Machine-learning estimates, not calculations

formula	functional	remark	work of separation [J/m2]
film of Ca3VN3 (001) on Li3As (0001)	ML-r2SCAN+rVV10	-	0.98
film of CaAg (111) on Li (100)	ML-r2SCAN+rVV10	-	1.06
rutile-type SnO2 (110) with an Al (001) overlayer	ML-r2SCAN+rVV10	this method failed a lab check: a work of adhesion's change between two substrates	2.02
film of Au (111) on NdB6 (111)	ML-r2SCAN+rVV10	-	1.9
film of Gd2BiO2 (001) on Sb2Se3 (100)	ML-r2SCAN+rVV10	this method failed a lab check: work of separation	2
Pm-3m PbTiO3(100) on P63/mmc BN(0001)	ML-r2SCAN+rVV10	-	0.44
film of VH2 (110) on Mg3NF3 (100)	ML-r2SCAN+rVV10	this method failed a lab check: work of separation	1.74
film of BaB2O4 (11-20) on MgO (100)	ML-r2SCAN+rVV10	-	0.76
I4/mmm HfH2(101) on Pm-3m ScAl3(110)	ML-r2SCAN+rVV10	-	2.09
film of TaRu (101) on Sr2GeSe4 (010)	ML-r2SCAN+rVV10	this method failed a lab check: work of separation	1.62
film of TaRu (101) on cubic TaN (100)	ML-r2SCAN+rVV10	-	4.07
P4/mmm TaRu(111) on I41/amd Mo2N(100)	ML-r2SCAN+rVV10	-	4.33
C (111) (diamond type) with a V (110) overlayer	ML-r2SCAN+rVV10	this method failed its lab check	3.45
film of TiO (20-1) on Mo2N (101)	ML-r2SCAN+rVV10	-	3.06
film of YMg (111) on Y2C (0001)	ML-r2SCAN+rVV10	-	1.59
film of Ta2Se (001) on Y2Ge2O7 (001)	ML-r2SCAN+rVV10	this method failed a lab check: work of separation	0.42